Co3Tc3Ge10 (space group R3, rhombohedral) | ML-DFT-r2SCAN (remark: without LO-TO splitting) | highest optical phonon frequency at Γ 325 cm-1
amorphous Al41Sr32Mo18Te9 oxide | ML-r2SCAN+rVV10 (remark: a learned potential made the glass) | formation energy relative to the pure elements -2.89 eV per atom
Sr3Al3Ge2SbO14 (space group P321), neutral Sb vacancy, Sb-rich | ML-DFT-r2SCAN | ΔEf 11.81 eV
Ni3Pt13Cu2 (201) surface (space group Cmmm, orthorhombic) | ML-r2SCAN+rVV10 | work function φ 5.46 eV
I-42d AgGaS2(101) on I4/mcm SrS2(112) | ML-r2SCAN+rVV10 (remark: this method failed a lab check) | work of separation 0.87 J m-2
Sn0.125Ge0.875/AlP0.5625As0.4375 heterojunction (substrate: Si0.03Ge0.97(001)) | ML-HSE06 + spin-orbit coupling (remark: this method failed a lab check) | Ec(AlAs0.4375P0.5625) - Ec(Ge0.875Sn0.125) -0.21 eV
lithium hexafluorogallate (Li3GaF6) (space group P2_1/c, monoclinic) | ML-DFT-HSE06 | clamped-ion dielectric permittivity ε(∞) 2.02
Mg2Sc21Ag4Ru (space group R-3, rhombohedral) | ML-DFT-r2SCAN | formation enthalpy -0.10 eV per atom
GaP0.3125As0.6875/AlP0.8125As0.1875 heterojunction (substrate: GaAs(110)) | ML-HSE06 + spin-orbit coupling (remark: this method failed a lab check) | Ev(GaAs0.6875P0.3125) - Ev(AlAs0.1875P0.8125) 0.75 eV
Ba3Sc4O9 (space group R-3c, rhombohedral), antisite Ba on the Sc sublattice (Ba_{Sc}), growth conditions giving the lowest defect formation energy | ML-r2SCAN with HSE06 band edges (remark: further charges may be stable) | formation energy (EF = Eg/2) 2.27 eV
Ba8TcGeAu2 (space group Cm, monoclinic) | ML-DFT-r2SCAN | predicted band gap 0.00 eV
Ta3SiN (space group Cmcm, orthorhombic) | ML-DFT-r2SCAN | direction-averaged coefficient of linear thermal expansion (CLTE) at 300 K 6.4 10⁻⁶/K